# ML estimates for real and hypothetical materials

[ML-r²SCAN+U] FeSn2VO6 [P1]: average speed of sound = 3.20 km s⁻¹
[ML-r²SCAN] lanthanum iron silicide La₂FeSi₄ [Cm, no. 8]: average speed of sound = 3.60 km s⁻¹
[ML-r²SCAN] calcium rhodium phosphide CaRh₄P₃ [P4/mmm, no. 123]: average speed of sound = 3.85 km s⁻¹
[ML-r²SCAN] cobalt hafnium germanide Co₂HfGe [C2/m, no. 12]: average speed of sound = 3.02 km s⁻¹